- niobium(110)/spinel-structured zinc aluminate (001) interface: ML-r²SCAN+rVV10 with HSE06 band edges electron barrier 1.87 eV
- Ni(111) on Li2O(110) (antifluorite structure): ML-r²SCAN+rVV10 with HSE06 band edges electron barrier 3.62 eV
- tin(100)/orthorhombic perovskite-structured strontium stannate (001) interface: ML-r²SCAN+rVV10 with HSE06 band edges electron barrier 0.21 eV
- iron(110)/silicon nitride (0001) (α-silicon nitride type) interface: ML-r²SCAN+rVV10 with HSE06 band edges electron barrier 3.73 eV
- zinc(0001)/fluorite-structured calcium fluoride (111) interface: ML-r²SCAN+rVV10 with HSE06 band edges electron barrier 3.68 eV
- Na(110) on CaMoO4(112) (scheelite structure): ML-r²SCAN+rVV10 with HSE06 band edges electron barrier 0.26 eV
- Cu3Au(111)/pseudobrookite-structured tantalum(V) nitride (110) interface: ML-r²SCAN+rVV10 with HSE06 band edges electron barrier 0.40 eV
- titanium(0001)/rhombohedral oxyfluoride-structured yttrium oxyfluoride (0001) interface: ML-r²SCAN+rVV10 with HSE06 band edges electron barrier 1.89 eV
- silver(001)/silica(101) (α-cristobalite type) interface: ML-r²SCAN+rVV10 with HSE06 band edges electron barrier 3.43 eV
- Hf(0001) on YF3(001) (β-YF3 structure): ML-r²SCAN+rVV10 with HSE06 band edges electron barrier 3.13 eV
- Ag(001) on MgWO4(010) (wolframite structure): ML-r²SCAN+rVV10 with HSE06 band edges electron barrier 0.76 eV
- bismuth(0001)/rock salt-structured sodium chloride (001) interface: ML-r²SCAN+rVV10 with HSE06 band edges electron barrier 3.16 eV
- niobium(110)/zircon-structured yttrium phosphate (100) interface: ML-r²SCAN+rVV10 with HSE06 band edges electron barrier 3.07 eV
- osmium(0001)/litharge-structured tin monoxide (001) interface: ML-r²SCAN+rVV10 with HSE06 band edges electron barrier -0.11 eV
- cobalt(0001)/scheelite-structured calcium molybdate (112) interface: ML-r²SCAN+rVV10 with HSE06 band edges electron barrier 0.75 eV
- TiN(001) on Y2Si2O7(111) (thortveitite structure): ML-r²SCAN+rVV10 with HSE06 band edges electron barrier 1.56 eV
- W(110) on V2O5(001) (shcherbinaite structure): ML-r²SCAN+rVV10 with HSE06 band edges electron barrier 0.37 eV
- ruthenium(0001)/Zr-ended orthorhombic perovskite-structured calcium zirconate (010) interface: ML-r²SCAN+rVV10 with HSE06 band edges electron barrier 2.37 eV
- cobalt(0001)/gallium oxide (11−20) (corundum type) interface: ML-r²SCAN+rVV10 with HSE06 band edges electron barrier 0.89 eV
- Sn(100) on GeO2(110) (rutile structure): ML-r²SCAN+rVV10 with HSE06 band edges electron barrier 0.53 eV
- potassium(110)/Sr-ended orthorhombic perovskite-structured strontium hafnate (101) interface: ML-r²SCAN+rVV10 with HSE06 band edges electron barrier 1.82 eV
- Pb(001) on YAlO3(001) (orthorhombic perovskite structure): ML-r²SCAN+rVV10 with HSE06 band edges electron barrier 3.47 eV
- nickel monoaluminide (110)/rutile-structured zinc fluoride (100) interface: ML-r²SCAN+rVV10 with HSE06 band edges electron barrier 1.19 eV
- chromium(110)/scheelite-structured lead tungstate (101) interface: ML-r²SCAN+rVV10 with HSE06 band edges electron barrier 1.27 eV
- thallium(0001)/alumina(01−12) (corundum type) interface: ML-r²SCAN+rVV10 with HSE06 band edges electron barrier 3.73 eV
- titanium nitride (001)/olivine-structured beryllium aluminate (100) interface: ML-r²SCAN+rVV10 with HSE06 band edges electron barrier 4.29 eV
- zinc(0001)/rutile-structured magnesium fluoride (110) interface: ML-r²SCAN+rVV10 with HSE06 band edges electron barrier 2.41 eV
- Pt3Sn(111)/antifluorite-structured lithium oxide (111) interface: ML-r²SCAN+rVV10 with HSE06 band edges electron barrier 5.10 eV
- thallium(0001)/ilmenite-structured zinc metatitanate (0001) interface: ML-r²SCAN+rVV10 with HSE06 band edges electron barrier 1.70 eV
- nickel(111)/baryte-structured barium sulfate (001) interface: ML-r²SCAN+rVV10 with HSE06 band edges electron barrier 4.10 eV
- Ir(111) on Y2O3(110) (bixbyite structure): ML-r²SCAN+rVV10 with HSE06 band edges electron barrier 2.86 eV
- RuAl(110) on PbWO4(101) (scheelite structure): ML-r²SCAN+rVV10 with HSE06 band edges electron barrier 1.83 eV